* CuZn(110)/Co2Si-structured Ni2Si(101): ML-r2SCAN+rVV10 (remark: this method failed a lab check) work of separation 3.24 J/m²
* In(101)/delafossite-structured PdCoO2(01−11): ML-r2SCAN+rVV10 (remark: this method failed a lab check) work of separation 1.95 J/m²
* Os(0001)/VSi-terminated A15-structured V3Si(001): ML-r2SCAN+rVV10 (remark: this method failed a lab check) work of separation 5.30 J/m²
* Cu(001)/fluorite-structured BaF2(110): ML-r2SCAN+rVV10 (remark: this method failed a lab check) work of separation 0.42 J/m²
* Sb(0001) on CaMoO4(001) (scheelite structure): ML-r2SCAN+rVV10 (remark: this method failed a lab check) work of separation 0.27 J/m²
* Ni(111) on Sc2Si2O7(111) (thortveitite structure): ML-r2SCAN+rVV10 (remark: this method failed a lab check) work of separation 1.10 J/m²
* Re(0001)/fluorite-structured CaF2(110): ML-r2SCAN+rVV10 (remark: this method failed a lab check) work of separation 0.58 J/m²
* Sb(0001)/B-terminated aluminium diboride-structured MgB2(0001): ML-r2SCAN+rVV10 (remark: this method failed a lab check) work of separation 1.34 J/m²
* Ta(110) on LaAlO3(10−10) (rhombohedral perovskite structure): ML-r2SCAN+rVV10 (remark: this method failed a lab check) work of separation 1.84 J/m²
* TiN(001)/K-terminated cubic perovskite-structured KMgF3(001): ML-r2SCAN+rVV10 (remark: this method failed a lab check) work of separation 0.31 J/m²
* Cu3Au(111)/BN(110) (zinc blende type): ML-r2SCAN+rVV10 (remark: this method failed a lab check) work of separation 0.97 J/m²
* CuPd(110)/pseudobrookite-structured Ta3N5(011): ML-r2SCAN+rVV10 (remark: this method failed a lab check) work of separation 1.74 J/m²
* Cu(111)/TiSi2(010) (C49 type): ML-r2SCAN+rVV10 (remark: this method failed a lab check) work of separation 3.05 J/m²
* CuPd(110)/rock salt-structured BaO(001): ML-r2SCAN+rVV10 (remark: this method failed a lab check) work of separation 1.08 J/m²
* CoAl(110) on LaScO3(001) (orthorhombic perovskite structure): ML-r2SCAN+rVV10 (remark: this method failed a lab check) work of separation 1.58 J/m²
* Pd(001)/anti-rutile-structured Ti2N(110): ML-r2SCAN+rVV10 (remark: this method failed a lab check) work of separation 4.47 J/m²
* Cu(001)/rock salt-structured MgO(110): ML-r2SCAN+rVV10 (remark: this method failed a lab check) work of separation 1.79 J/m²
* Rh(001)/matlockite-structured LaOBr(001): ML-r2SCAN+rVV10 (remark: this method failed a lab check) work of separation 0.74 J/m²
* Y(0001) on MgF2(101) (rutile structure): ML-r2SCAN+rVV10 (remark: this method failed a lab check) work of separation 1.07 J/m²
* Co(0001)/MnP-structured NiGe(210): ML-r2SCAN+rVV10 (remark: this method failed a lab check) work of separation 2.94 J/m²
* TiN(001)/scheelite-structured CaMoO4(001): ML-r2SCAN+rVV10 (remark: this method failed a lab check) work of separation 0.91 J/m²
* Cu3Au(111)/ZrO2(111) (baddeleyite type): ML-r2SCAN+rVV10 (remark: this method failed a lab check) work of separation 0.88 J/m²
* W(110) on GaPO4(01−12) (berlinite structure): ML-r2SCAN+rVV10 (remark: this method failed a lab check) work of separation 1.83 J/m²
* Sb(0001)/Mg-terminated cubic perovskite-structured KMgF3(001): ML-r2SCAN+rVV10 (remark: this method failed a lab check) work of separation 0.24 J/m²